## HfSiS contact to single-layer ZrNCl
ML-r2SCAN+rVV10 results
unrelaxed W_sep: 0.24 J m-2

## MgAg on AlGaN2(10-10)
ML-r²SCAN results
interface energy E_int: 0.99 J m-2

## orthorhombic AgCdAlSe3 in C2221, no. 20, (001) face
ML-r2SCAN+rVV10 results
ionization energy: 5.92 eV

## Tl2In2Te3 in C2/m, (001) surface
ML-r²SCAN results
ionization energy: 4.28 eV

## Ge40As10Sb9Se10S31 glass
ML-r2SCAN+D3 results
remark: a learned potential made the glass
form. energy: -0.08 eV atom⁻¹

## orthorhombic Y4PtSn8 in Pmm2, no. 25, (112) face
ML-r²SCAN results
WF: 4.03 eV

## cubic CoPtCu in Fm-3m, no. 225, (110) face
ML-r²SCAN results
WF: 4.94 eV

## NbB2/InAs (110) metal-semiconductor junction
ML-r²SCAN results
interface energy E_int: 1.40 J m-2

## K2CdF4 in Pbam
ML-r²SCAN results
hole effective mass mh*: 7.3 mₑ

## rhombohedral Rb3Ni(CN)4 in R3c, no. 161
ML-r²SCAN results
electronic part of the relative permittivity (εel): 2.64

## junction between PbSnO3 and K0.5Na0.5SbO3, strained to Ba0.5Pb0.5TiO3 (001)
an ML model of a dielectric-dependent hybrid + SOC results
remark: this method failed a lab check
valence band lineup (first layer measured from the second layer): 1.02 eV

## face-centered cubic Pd, Pt in dilute solid solution
ML-r²SCAN results
E_sol relative to the pure solute element: -0.10 eV

## amorphous Si0.8Fe0.2O1.9 on 4H-SiC
ML-r2SCAN with hybrid band edges results
remark: a learned potential made the glass; this method failed a lab check
conduction band lineup (insulator measured from the semiconductor): 2.00 eV

## glassy Mo37Al31B32
ML-r²SCAN results
remark: a learned potential made the glass
energy of formation from the elements: -0.10 eV atom⁻¹

## orthorhombic CaNb2S4 in Cmcm, no. 63, (001) face
ML-r²SCAN results
WF: 3.60 eV

## CdRu electrode on a-HfO2, with 2 O/nm² at the interface
ML-r²SCAN results
remark: a learned potential made the glass
rigid work of separation: 1.75 J m-2